About these data: all values are estimated by a machine-learned model of the named method and are neither calculated nor measured. Some random noise has been added.

With exchange and correlation described by ML-HSE06, the neutral-state binding energy for the product of an interstitial Zr atom falling into an empty W lattice site in bulk 2H-WS2 is about 5.3 eV.
Note on one Ag atom in an interstitial position and C at a site normally held by O side by side in monoclinic ZrO2: binding energy (energy released when two neutral defects form a neutral pair) with ML-HSE06 is 2.9 eV.
Note on a defect pair in MoS2 (P63/mmc) with a single Ni interstitial next to an interstitial Ti atom: neutral-pair binding energy with ML-HSE06 is 0.5 eV.
With the ML-r2SCAN functional, the relaxed work of separation (impurity left on the energetically preferred surface) for Ag(111) bonded to Ti-ended Ti5Si3(10-11) (Mn5Si3 structure) with B at a coverage of 0.53 ML in between (remark: not checked against measurements) works out to 1.4 J/m².
The ML-r2SCAN+rVV10 result for the relaxed work of adhesion of In2O3(110) (bixbyite structure) coated with AgMg(110), with a sheet density of 3.4e14 S atoms per cm² at the boundary (remark: this method failed a lab check: a work of adhesion's change between two substrates) is 1.6 J/m2.
The ML-r2SCAN result for the work of separation (relaxed, with the impurity staying on whichever surface gives the lower energy) of ZrO2(111) (baddeleyite structure) coated with Na(110), with an amount of Cl equivalent to 0.62 ML at the boundary (remark: not checked against measurements) is 0.6 J/m².
This section concerns the Mo/SiGe(001) heterointerface hosting S at an interstitial site (remark: an idealized interface), whose segregation energy per dopant atom in ML-r2SCAN is about -2.90 eV.
The predicted interface segregation energy for the Ta interstitial at the boundary between Si(001) and a film of amorphous TaYO4 (remark: an idealized interface; a learned potential made the glass), using ML-r2SCAN, is 0.04 eV.
